Surrogate-model predictions

ML-estimated HSE06 predicts that substitutional Cd on the In site with Lu occupying one In site as its nearest neighbour in zinc-blende InP has a binding energy (attraction positive) for Cd_In(-1) + Lu_In(0) → Cd_In–Lu_In(-1) of 0.01 eV. surrogate r2SCAN gives the -2 state of C_O with a neighbouring V_O in monoclinic HfO2 an activation energy for migration of 3.12 eV. ML-predicted HSE06 predicts that a vacancy of Si next to interstitial C in α-quartz SiO2 (remark: shallow levels aren't counted) has a position of the -2/-3 level above the VBM of 7 eV. ML-predicted HSE06 gives arsenic in place of one oxygen atom next to boron in place of one magnesium atom in rock-salt MgO a pair binding energy (As_O(-1) + B_Mg(+1) → As_O–B_Mg(0)) of 2.76 eV. ML-estimated HSE06 gives the K interstitial and a single F atom replacing Te on neighbouring sites in sphalerite-type CdTe a binding energy (positive if they attract) (F_Te(+1) + K_i(+1) → F_Te–K_i(+2)) of -0.02 eV. ML-predicted HSE06 predicts that a C interstitial beside a Be atom at an interstitial site in monoclinic ZrO2 (space group P21/c) has a binding energy for all-neutral constituents of 3.68 eV. ML-predicted HSE06 predicts that the La_Al-V_Al pair in wurtzite AlN (remark: shallow levels aren't counted) has a E(-1/-2) − E_VBM of 2.53 eV. ML-estimated HSE06 gives Al on Ga's site next to Y on Ga's site in wurtzite GaN a binding energy (positive if they attract) (Fermi level at mid-gap) of 0.03 eV. estimated HSE06 gives the N_O-P_O pair in fluorite CeO2 (remark: shallow levels aren't counted) a 0/-2 thermodynamic level (from VBM) of 2.67 eV. ML-predicted HSE06 gives Ge interstitial [+4] in SnO2 (rutile) an activation energy for migration of 0.54 eV. ML-estimated HSE06 predicts that substitutional I on the O sublattice next to a Ga_i interstitial in β-Ga2O3 has a neutral complex dissociation energy of -0.22 eV. ML-HSE06 predicts that Ag on La's site next to B on La's site in A-type La2O3 (remark: shallow levels aren't counted) has a ε(-1/-2) referenced to the valence band edge of 1.38 eV.